Calculated results with some random noise added

Q: What does approximate HSE06 give for a single Mg atom replacing Ga as a nearest neighbour of a single Ca atom replacing Ga in hexagonal GaN?
A: The binding energy for all-neutral constituents is 0.36 eV.

Q: What does approximate HSE06 give for a complex of Si in place of one Hf atom and a missing O atom in HfO2 (Pca21)?
A: The complex binding energy, Si_Hf(-1) + v_O(0) → Si_Hf–v_O(-1) is 1.08 eV.

Q: What does approximate HSE06 give for a complex of aluminum at a silicon site and substitutional beryllium on the silicon sublattice in 4H-SiC?
A: The binding energy of the pair in charge state -3 is -1.29 eV.